Estimates, from a fitted model

# ML-estimated ion-clamped dielectric constant; ML-estimated band gap [eV]; ML-estimated formation enthalpy per atom [eV per atom]; ML-estimated volume modulus [GPa]; ML-estimated average atomic volume [Å³]
tantalum tribromide 6.1 0.75 -1.05 20.2 27.0
Se4In2Ni 8.5 0.97 -0.56 36.0 24.7
Bi(ScO2)3 4.80 3.46 -3.18 146 12.75
Bi0.51Y0.49VO4 4.90 2.60 -2.53 115 13.59
Gd2NiO4 4.75 3.54 -3.02 149 12.44
K2B7H5O14 2.31 6.74 -2.23 30.2 10.47